Surrogate-model predictions

compound	method	remark	work of separation [J/m²]
fcc Pb(100)/perovskite YScO₃(100)	estimated r²SCAN+rVV10	this method failed a lab check: work of separation	0.6
cubic LuNiSb(110)/cubic ScAuSn(110)	estimated r²SCAN+rVV10	-	3.3
antifluorite Rh₂P(100)/tetragonal Ta₂B(001)	estimated r²SCAN+rVV10	-	6.1
C15 LuIr₂(111)/hexagonal Co(0001)	estimated r²SCAN+rVV10	-	3.8
hexagonal Ta₂AlC(0001)/monoclinic As₂Te₃(201)	estimated r²SCAN+rVV10	this method failed a lab check: work of separation	3.1
hexagonal Hf₅Si₃(0001)/rhombohedral LiRhO₂(0001)	estimated r²SCAN+rVV10	this method failed a lab check: work of separation	2.3
tetragonal Ti₂N(111)/bcc Li(110)	estimated r²SCAN+rVV10	-	1.9
Cmcm Pd3Te2(010) on I4mm BaSrTi2O6(110) [perovskite (100)]	estimated r²SCAN+rVV10	this method failed a lab check: work of separation	1
cubic TiN(100)/marcasite-type OsSb₂(101)	estimated r²SCAN+rVV10	this method failed a lab check: work of separation	1.4
Pm-3m HoHg(100) on P-3m1 Ta2C(0001)	estimated r²SCAN+rVV10	-	3.3
hexagonal Co(0001)/C40 NbGe₂(0001)	estimated r²SCAN+rVV10	-	3.8
C-type Pr₂O₃(110)/cubic Si(110)	estimated r²SCAN+rVV10	-	2